Properties predicted by machine learning for possibly hypothetical materials (not calculations):

ML-r2SCAN+rVV10 gives trigonal Si3N4(10-10) deposited on tetragonal AgLaOS(001) (remark: this method failed a lab check) a work of separation (WoS) of 1.7 J/m².
an ML model of a dielectric-dependent hybrid + SOC predicts that LaLuO3/SrSnO3 on KTaO3(001) (remark: this method failed a lab check) has a CBM of SrSnO3 relative to LaLuO3 of -3.3 eV.
ML-HSE06 predicts that C12H12O3B2Sb (P-1) has a predicted band gap of 3.7 eV.
ML-r²SCAN gives LaY2Ru2 (P4/mbm) a bare plasma frequency ωpl of 3.0 eV.
ML-r²SCAN predicts that Ti(OH)F (P212121) has an effective mass of electrons of 6 mₑ.
ML-r²SCAN predicts that Mo5C2 (C2/c) has a ρ(300 K) of 71 μΩ-cm.
ML-r2SCAN+rVV10 gives Sn3TeS2 (P-3m1) a shear modulus of 32 GPa.
ML-r²SCAN gives Mg2Cu3As (Pm-3m) a formation energy from the elements of -0.1 eV/atom.
ML-r²SCAN predicts that schafarzikite-type ZnSb2O4 has an average linear thermal expansion coefficient at room temperature of 10 10⁻⁶/K.
ML-r²SCAN gives the (010) surface of AgHg2BSe4 (Pmn21) (from the bulk band edges) an ionization energy of 5.5 eV.
ML-HSE06 gives PdSe(112) (P4_2/mmc) (from the bulk band edges) an ionization energy of 6.1 eV.
ML-r2SCAN with HSE06's shift gives a-In33Te43Se24 (remark: a learned potential made the glass; this method failed a lab check) a predicted E_Tauc of 1.0 eV.